Task: estimate the ML-r2SCAN meta-GGA result for LiBC (lithium borocarbide) (P6<sub>3</sub>/mmc, no. 194).
Answer: static dielectric constant 15.0

Q: What does ML-r2SCAN meta-GGA give for Cs<sub>4</sub>K<sub>2</sub>O<sub>7</sub>Ti<sub>2</sub> (P2<sub>1</sub>/c, no. 14)?
A: The static dielectric constant is 9.8.

Task: estimate the ML-r2SCAN meta-GGA result for BLa<sub>6</sub>N<sub>3</sub>O<sub>6</sub> (Cmc2<sub>1</sub>, no. 36).
Answer: static dielectric constant 28.6

Task: estimate the ML-r2SCAN+U and HSE06 result for O<sub>6</sub>RuSr<sub>3</sub>Zn (C2/c, no. 15).
Answer: static dielectric constant 14.7